1. TlPH2Br8 in P-1: ML-r2SCAN+rVV10 shifted to the HSE06 gap double refraction for 589 nm light 0.177
2. ZrGe2O6 in Pbcn: ML-r2SCAN shifted to the HSE06 gap threshold energy for direct absorption of 1 per micrometer 5.42 eV